Estimates, from a fitted model

# ML-estimated fundamental band gap [eV]; ML-estimated high-frequency permittivity; ML-estimated volume per atom [Å³]
CdEr0.9B0.1BrO2 3.72 3.9 17.57
Ba2Y0.7Er0.3InTe5 1.31 7.3 35.4
As0.7P0.3Ga0.83In0.17 1.60 10 22.8
SnS0.74Se1.26 1.48 9 24.7
Li2.9Tl0.1AuS2 (No. 72) 2.64 5.4 17.47
Cd0.25Ca0.75FeO2 (No. 123) 2.19 4.6 12.65
Al0.07Ga0.93As 1.50 11 22.6
AgBO2 (No. 166) 3.11 3.4 11.85
KCr3Ga2P2S13 1.95 5.7 21.9
Rb3Na3Ga3BS9 3.33 3.7 25.4
Rb2MgGe3Se8 (No. 19) 2.15 5.0 29.5
CaCuTeF 2.71 6.1 19.07
HoFe0.25Cr0.75O3 (Pnma) 2.25 4.8 11.10
Zn0.99Cr0.01O 3.29 3.7 12.03
KAs0.92Te0.08P2S6 (No. 4) 2.74 5.1 24.4
Cs2Mg0.7Cd0.3Sn3Se8 1.91 5.3 33.2